Task: estimate the ML-r²SCAN result for TiCa2Se4 (No. 62) (remark: without LO-TO splitting).
Answer: highest phonon wavenumber at q = 0 (without LO–TO splitting) 355 cm-1

Q: What does ML-RPBE give for a (113)-oriented surface of Bi13Si2 (No. 2)?
A: The energy of hydrogen adsorption with the revised Perdew–Burke–Ernzerhof (RPBE) functional is 0.2 eV.